All results below come from a machine-learned surrogate that estimates what the named method would give; none is a calculation or measurement. Some random noise has been added.

With ML-predicted HSE06, the neutral-pair binding energy (positive when the pair is more stable than its separate neutral parts) for one Cu atom in place of a host Si atom next to Al occupying one Si site in silicon is 0.5 eV.
Note that the ML-predicted HSE06 neutral-pair binding energy (positive when the pair is more stable than its separate neutral parts) for Ru substituting for Mo immediately neighbouring the Zn adatom in monolayer MoSe2 is 1.5 eV.
The work of separation (relaxed separated slabs minus the joined interface, per unit area, with the impurity on its preferred side) that ML-predicted r2SCAN assigns to Ta(110) on bixbyite-type Sc2O3(110) with B impurities at 1.2e15 cm⁻² between them (remark: not checked against measurements) is 1.4 J/m².
If ML-predicted HSE06 is used for the first-neighbour pair formed by a single Co interstitial and O occupying one Ge site in SiGe (F-43m) (remark: all defects neutral), the resulting defect-pair binding energy is 1.74 eV.
The segregation energy (energy change on moving the dopant from inside the semiconductor to its most stable interface site) that ML-predicted r2SCAN assigns to an interface between VSn2 and Ge(111) containing substitutional In (remark: an idealized interface) is about -0.6 eV.
At the ML-predicted HSE06 level, the defect binding energy (pair and separate parts all uncharged, positive means bound) for Ti on the Ge sublattice directly beside one Y atom in place of a host Ge atom in GeO2 (P3121) is 0.7 eV.
For substitutional Sb at the Ge(001) face beneath a layer of Zr2Ag (relaxed from COD 1509570) (remark: an idealized interface), the dopant segregation energy (positive if the dopant prefers the semiconductor interior to every interface site) at the ML-predicted r2SCAN level of theory is -1.0 eV.
If ML-predicted r2SCAN is used for an overlayer of Os(0001) on fluorite-type PbF2(110) with C impurities at 5.1e14 cm⁻² at the buried interface (remark: not checked against measurements), the resulting work of adhesion (energy per area to part the interface into relaxed surfaces, leaving the impurity where the energy is lower) is 0.2 J/m².
Evaluating the interfacial segregation energy (energy at the preferred interface site, taking the semiconductor interior as zero) for an extra Sc atom between lattice sites at the interface of Yb3Si5 (AlB2 type with ordered vacancies) on Ge(001) (remark: an idealized interface) with ML-predicted r2SCAN gives about -1.26 eV.
In the case of rock salt-type NbN(001) coated with Re(0001), with O impurities at 5.2e14 cm⁻² at the boundary (remark: this method has passed no lab check, and failed one on pairs that react), the relaxed work of separation from ML-predicted r2SCAN+rVV10 is 1.7 J/m2.
This section concerns the vanadium interstitial at the interface that Si(001) forms with LaC2 (remark: an idealized interface), whose dopant segregation energy in ML-predicted r2SCAN is -1.79 eV.
Within the ML-predicted r2SCAN approximation, the segregation energy (final minus initial energy as the dopant leaves the semiconductor interior for the best interface site) for Se on the Si sublattice at the TaB2/Si(111) interface (remark: an idealized interface) takes the value -2.3 eV.
The ML-predicted HSE06 prediction for the pairwise binding energy of F at a site normally held by Si with a substitutional Br atom as its nearest neighbour in Si (Fd-3m) (remark: all defects neutral) is 3.2 eV.
ML-predicted HSE06 pair binding energy for the nearest-neighbour configuration of an interstitial C atom and an interstitial Mn atom in Ge (Fd-3m) (remark: all defects neutral): 2.5 eV.
